## SnCF (space group No. 12)
ML-DFT (r2SCAN) results
electron effective mass m*: 0.42 m0

## GaMg4AgY3K3Se3S9 (space group No. 143)
ML-hybrid DFT (HSE06) results
estimated bandgap: 2.74 eV

## Tl4UCeCl12 (space group No. 2)
ML-r2SCAN+U results
electron effective mass m*: 16.1 m0

## Yb7ScW12O48 (space group R3)
ML-hybrid DFT (HSE06) results
electronic part of the relative permittivity (ε_el): 2.97

## BeHgTe2 (space group No. 26), tellurium vacancy (V_Te)
ML-hybrid DFT (HSE06) results
remark: further charges may be stable
(+/0) CTL above the VBM: 0.20 eV

## ZnTe2 (space group No. 164)
ML-PBEsol + spin-orbit coupling results
electrical resistivity at 300 K: 39.6 micro-ohm cm

## P-4m2 AlGaAs2(100) [zincblende (110)] on P63/mmc CaIn2P2(10-10)
ML-r2SCAN+rVV10 results
remark: this method failed a lab check
separation work: 0.66 J m⁻²

## C12H14N2O2 (space group P-1), H vacancy
ML-r2SCAN with HSE06 band edges results
remark: further charges may be stable
(+/0) CTL above the VBM: 1.13 eV

## Zn2Ca2Ba15O24 (space group No. 123), at 300 kelvin
ML-DFT (r2SCAN) results
monoisotopic lattice thermal conductivity: 1.36 W m⁻¹ K⁻¹

## AlAsP (P fraction 0.3125)/In0.1875Al0.25Ga0.5625As0.5P0.5 heterostructure, (110) orientation, at the in-plane lattice constant of Al0.5Ga0.5P
ML-HSE06 + spin-orbit coupling results
remark: this method failed a lab check
CBO (In0.1875Al0.25Ga0.5625As0.5P0.5 relative to AlAs0.6875P0.3125): 0.29 eV

## amorphous SiO2/HfO2 with an oxide layer of 50% Be and 50% La, at 10.9×10¹⁴ cations/cm²
ML-DFT (r2SCAN) results
remark: a learned potential made the glass; this method failed a lab check; the HfO2 is largely crystalline
threshold voltage shift ΔV_th: -0.354 V

## scandium arsenide (100)/cadmium telluride (100) interface, coincidence cell 2
ML-r2SCAN+rVV10 results
remark: this method failed a lab check
separation work: 0.53 J m⁻²

## VZnCuO4 (space group No. 5)
ML-r2SCAN+U results
electron effective mass m*: 3.7 m0

## In3ZnCa3 (space group No. 12)
ML-DFT (r2SCAN) results
remark: without LO-TO splitting
ω_max(Γ): 195 cm⁻¹

## TiAl4 (space group No. 87), (231) surface
ML-DFT (r2SCAN) results
surface energy γ: 1.28 J m⁻²

## CaSeO4 (space group No. 38), (100) surface, from the bulk band edges
ML-r2SCAN+U results
E_vac − E_VBM: 8.16 eV